{"compound": "Y3Au3Zn", "space_group": "C2/m", "method": "ML-r²SCAN", "plasma frequency [eV]": 3.04}